To the reader: each result here is what a machine-learned model estimates the named functional would give, not a calculation or measurement. Some random noise has been added.

For the defect in germanium made by adding one W atom in an interstitial position to a cluster of one Zn substituted next to a vacancy (remark: all defects neutral), the ML-HSE06 incremental interstitial binding energy is 2.71 eV.
As for the 1NN complex of the Pt interstitial with the Ta_Sr substitutional defect in tetragonal SrTiO3, the pair stabilization energy (energy saved by combining two neutral defects into a neutral complex) with ML-HSE06 comes out at 2.30 eV.
The ML-r2SCAN result for the dopant segregation energy of an extra Sc atom between lattice sites sitting between the TaCr2 film and the Si(111) surface (remark: an idealized interface) is about -2.2 eV.
Within the ML-r2SCAN+rVV10 approximation, the film-substrate work of separation (including relaxation, with the impurity remaining on the surface where it is more stable) for a layer of Au(001) on a substrate of WB(112) (α-MoB structure) with C at 2/3 monolayer coverage sandwiched between them (remark: this method has passed no lab check, and failed one on pairs that react) takes the value 2.15 J/m2.
Our ML-r2SCAN+rVV10 estimate of the interfacial work of separation (both surfaces relaxed, impurity retained by the one that binds it more strongly) for the Ru(0001)/baddeleyite-type HfO2(001) boundary decorated with Cl at a dose of 1.1e15 cm^-2 (remark: this method failed a lab check: a work of adhesion's change between two substrates) is 0.6 J/m2.
For a vacancy left by a missing In atom and one Mo atom in place of a host In atom on neighbouring sites in InP (F-43m) (remark: all defects neutral), the defect-defect binding energy expected from ML-HSE06 is 0.9 eV.
The interfacial dopant segregation energy for substitutional As at an interface site in the VGe2 (CrSi2 type)/SiGe(110) stack (remark: an idealized interface), according to ML-r2SCAN, is about -1.31 eV.
The predicted pair dissociation energy (energy needed to split the neutral pair into isolated neutral defects) for an extra Mn atom between lattice sites directly beside W on the Al sublattice in LaAlO3 (R-3c), using ML-HSE06, is about 1.9 eV.
The ML-HSE06 functional places the binding energy (separated minus paired, all defects neutral) for a single Bi atom replacing As and B at an interstitial site on neighbouring sites in zinc-blende BAs at -0.2 eV.
We consider the Nb(110)/TiO2-ended BaTiO3(001) (cubic perovskite structure) junction incorporating 7.4 atoms/nm² of F (remark: this method failed a lab check: a work of adhesion's change between two substrates), for which the ML-r2SCAN+rVV10 relaxed separation work (lower of the values for leaving the impurity on the film or on the substrate) is 1.5 J/m2.
The ML-r2SCAN data give the interfacial work of separation (both surfaces relaxed, impurity retained by the one that binds it more strongly) for Pd(111) on orthorhombic perovskite-type SrSnO3(001) with an amount of F equivalent to 1/3 ML between them (remark: not checked against measurements) as 1.78 J/m².
ML-HSE06 neutral complex binding energy for Cl at an interstitial site adjacent to one Zr atom in place of a host Ge atom in Ge: 1.8 eV.
According to ML-r2SCAN, the interface segregation energy for a substitutional Bi atom located at the Si(001)/HfH2 boundary (remark: an idealized interface) equals -0.9 eV.
Property: segregation energy; system: one Be atom in place of a host Si atom placed at the Au2Ga (relaxed from COD 1510410)-on-Si(001) interface (remark: an idealized interface); ML-r2SCAN value: -1.3 eV.
ML-HSE06 capture energy (drop in energy on adding one neutral interstitial to the neutral cluster) for the Al4V cluster in Si with one Li atom in an interstitial position attached: 0.9 eV.
The value we adopt for the ML-HSE06 pair binding energy (energy of the isolated neutral defects minus that of the neutral pair) of ZnSe (F-43m) with a single Nb atom replacing Zn sitting right next to an interstitial Pd atom is 1.4 eV.
The ML-r2SCAN result for the minimum segregation energy (interface minus semiconductor interior, at the most favourable site) of the Ni (fcc)/Si(001) heterointerface hosting substitutional Sn on the Si site (remark: an idealized interface) is about -0.41 eV.
In this work, the work of separation (relaxed, with the impurity staying on whichever surface gives the lower energy) for Ir(111) on rutile-type RuO2(101) with 4.1e14 atoms/cm² of N where the two meet (remark: this method has passed no lab check, and failed one on pairs that react) at the ML-r2SCAN+rVV10 level is about 1.76 J/m².
